Surrogate-model predictions

Fm-3m Co(111) on P63mc ZnS(0001)B
functional: surrogate r²SCAN+rVV10
remark: this method failed a lab check: work of separation
interfacial work of separation: 2.09 J/m2

I4/mmm In(110) on F-43m BP(100)
functional: surrogate r²SCAN+rVV10
remark: this method failed a lab check: work of separation
interfacial work of separation: 1.98 J/m2

film of cubic Co(100) on orthorhombic Ca2Sn(100)
functional: surrogate r²SCAN+rVV10
remark: this method failed a lab check: work of separation
interfacial work of separation: 1.76 J/m2

Cu(111) in contact with Pd-ended PdCoO2(0001)
functional: surrogate r²SCAN+rVV10
remark: this method has passed no lab check, and failed one on pairs that react
interfacial work of separation: 4.21 J/m2

film of tetragonal MnPt(001) on cubic TiN(100)
functional: surrogate r²SCAN+rVV10
interfacial work of separation: 2.35 J/m2

film of cubic Ir(111) on hexagonal SrPd5(11-21)
functional: surrogate r²SCAN+rVV10
interfacial work of separation: 3.56 J/m2

film of tetragonal IrO2(110) on orthorhombic NbB(001)
functional: surrogate r²SCAN+rVV10
interfacial work of separation: 4.17 J/m2

film of tetragonal InGaP2(001) [zincblende (100)] on tetragonal Cu2HgGeS4(001)
functional: surrogate r²SCAN+rVV10
interfacial work of separation: 1.25 J/m2

Na(110) in contact with MoO2(100)
functional: surrogate r²SCAN+rVV10
remark: this method has passed no lab check, and failed one on pairs that react
interfacial work of separation: 1.35 J/m2

film of tetragonal WSi2(101) on cubic InTe(110)
functional: surrogate r²SCAN+rVV10
interfacial work of separation: 1.51 J/m2

film of cubic YAg(110) on cubic CdS(110)
functional: surrogate r²SCAN+rVV10
remark: this method failed a lab check: work of separation
interfacial work of separation: 1.89 J/m2

film of tetragonal Mo2B(001) on cubic LaCd(100)
functional: surrogate r²SCAN+rVV10
interfacial work of separation: 3.44 J/m2

film of tetragonal V3S(101) on cubic Li(100)
functional: surrogate r²SCAN+rVV10
interfacial work of separation: 1.7 J/m2

Cu(001) in contact with K-ended KMgF3(001)
functional: surrogate r²SCAN+rVV10
remark: this method failed a lab check: a work of adhesion's change between two substrates
interfacial work of separation: 0.3 J/m2

Im-3m Cr(110) on P4/nmm LaSF(001)
functional: surrogate r²SCAN+rVV10
remark: this method failed a lab check: work of separation
interfacial work of separation: 1.74 J/m2

film of orthorhombic Bi2SiO5(100) on monoclinic HfZrO4(10-2) [ferroelectric hafnia (210)]
functional: surrogate r²SCAN+rVV10
interfacial work of separation: 1.86 J/m2